Rough figures, taken from calculations and perturbed at random

S in place of one As atom beside substitutional Cu on the Ga sublattice in zinc-blende GaAs (F-43m) was studied in approximate HSE06, where its stabilization energy of the pair in Cu_Ga(-1) + S_As(+1) → Cu_Ga–S_As(0) equals 0.51 eV.
Within approximate HSE06, Mg on In's site next to Mg on In's site in bixbyite In2O3 (remark: the host may rearrange around Mg_In–Mg_In(+1); the host may rearrange around Mg_In(+1)) is found to have a charge-conserving binding energy for Mg_In(0) + Mg_In(+1) → Mg_In–Mg_In(+1) of 1.2 eV.
Within approximate HSE06, a complex of Mo in place of one W atom and the W vacancy in bulk 2H-WSe2 is found to have a binding energy (positive if they attract) (Fermi level at mid-gap) of 0.26 eV.
Within approximate HSE06, sulfur in place of one oxygen atom next to a missing oxygen atom in β-Ga2O3 is found to have a charge-neutral pair binding energy of 0.17 eV.